Si0.69Y0.31O1.581N0.176 glass by ML-r2SCAN with HSE06's shift (remark: a learned potential made the glass; this method failed a lab check) -> predicted Tauc gap 5.7 eV
amorphous La38Zr32Ba23Ge7 oxide by ML-r2SCAN with HSE06's shift (remark: a learned potential made the glass; this method failed a lab check) -> predicted Tauc gap 5.1 eV